# Output of a DFT surrogate for real and hypothetical materials (not simulated directly)

[ML-r2SCAN] Y3Nb12V2Zn4Ga9 in P3m1: real part of the dielectric function at 633 nm = 3.8
[ML-r2SCAN] Ru3Co in P-6m2: real part of the dielectric function at 633 nm = -8.8
[ML-r2SCAN] MnCu2P2 in P-3m1: real part of the dielectric function at 633 nm = 2.6
[ML-r2SCAN] La2Ag in P-62m: real part of the dielectric function at 633 nm = -12.5
[ML-r2SCAN] BaAu2Bi2 in P2_1/m: real part of the dielectric function at 633 nm = 2.2
[ML-r2SCAN] La2YPd4As3 in P-4m2: real part of the dielectric function at 633 nm = 7.0
[ML-r2SCAN] TiNi3Al2 in P4/mnc: real part of the dielectric function at 633 nm = 3.2
[ML-r2SCAN] La2Rh3GeAs4 in P-4m2: real part of the dielectric function at 633 nm = 3.0
[ML-r2SCAN] Sr2Ga7Pt in P-4m2: real part of the dielectric function at 633 nm = -1.5
[ML-r2SCAN] ErNiSb2 in P4/nmm: real part of the dielectric function at 633 nm = -2.0
[ML-r2SCAN] CuMo2Mg in Ama2: real part of the dielectric function at 633 nm = 3.4
[ML-r2SCAN] Mg2RuSr in P4mm: real part of the dielectric function at 633 nm = -1.4